Machine-learning estimates (not first-principles results).

ScNi2Ga on InGaP2(001) by ML-r²SCAN with HSE06 band edges (remark: this method failed a lab check) → φBn 0.54 eV
CuAl2 on a Si (110) substrate by ML-r²SCAN with HSE06 band edges (remark: this method failed a lab check) → φBn 0.62 eV
Zr2Ag on a diamond (001) substrate by ML-r²SCAN with HSE06 band edges (remark: this method failed a lab check) → φBn 4.00 eV
BeCu on diamond(110) by ML-r²SCAN with HSE06 band edges (remark: this method failed a lab check) → φBn 4.40 eV
HfNi2Si2 on InAlAs2(001) by ML-r²SCAN with HSE06 band edges (remark: this method failed a lab check) → φBn 0.65 eV
TiCr2 on an AlGaN2 (10-10) substrate by ML-r²SCAN with HSE06 band edges (remark: this method failed a lab check) → φBn 1.49 eV
W5Si3 on a H-terminated diamond (110) substrate by ML-r²SCAN with HSE06 band edges (remark: this method failed a lab check) → φBn 4.91 eV
PdSi on a 4H-SiC (0001) substrate by ML-r²SCAN with HSE06 band edges (remark: this method failed a lab check) → φBn 1.65 eV
Hf2Au on Si(001) by ML-r²SCAN with HSE06 band edges (remark: this method failed a lab check) → φBn 0.27 eV
HfIr3 on an AlP (001) substrate by ML-r²SCAN with HSE06 band edges (remark: this method failed a lab check) → φBn 0.61 eV
TiH2 on Cd2SeTe(110) by ML-r²SCAN with HSE06 band edges (remark: this method failed a lab check) → φBn -0.19 eV
Ni3B on a Si (001) substrate by ML-r²SCAN with HSE06 band edges (remark: this method failed a lab check) → φBn 0.55 eV
Ni4B3 on an InAs (110) substrate by ML-r²SCAN with HSE06 band edges (remark: this method failed a lab check) → φBn -0.53 eV
Mg2Y on Si(110), with segregated Ge by ML-r²SCAN with HSE06 band edges (remark: this method failed a lab check) → φBn 0.37 eV
ZrNi3 on a H-terminated diamond (111) substrate by ML-r²SCAN with HSE06 band edges (remark: this method failed a lab check) → φBn 4.20 eV
ZrIr2 on an InP (110) substrate by ML-r²SCAN with HSE06 band edges (remark: this method failed a lab check) → φBn 0.23 eV
Ti3Rh5 on a β-Ga2O3 (100) substrate by ML-r²SCAN with HSE06 band edges (remark: this method failed a lab check) → φBn 0.39 eV
Hf5Sn3 on CdSe(000-1) by ML-r²SCAN with HSE06 band edges (remark: this method failed a lab check) → φBn -0.03 eV
RhSn on a Ge (001) substrate by ML-r²SCAN with HSE06 band edges (remark: this method failed a lab check) → φBn 0.64 eV
Pt2Sn3 on c-BN(001) by ML-r²SCAN with HSE06 band edges (remark: this method failed a lab check) → φBn 3.27 eV
Lu3Si5 on a H-terminated diamond (001) substrate by ML-r²SCAN with HSE06 band edges (remark: this method failed a lab check) → φBn 4.52 eV
Ru2Si on a ZnSe (001) substrate by ML-r²SCAN with HSE06 band edges (remark: this method failed a lab check) → φBn 1.34 eV
AuGa2 on a ZnO (0001) substrate by ML-r²SCAN with HSE06 band edges (remark: this method failed a lab check) → φBn -0.24 eV
NbO on a Si (001) substrate by ML-r²SCAN with HSE06 band edges (remark: this method failed a lab check) → φBn 0.44 eV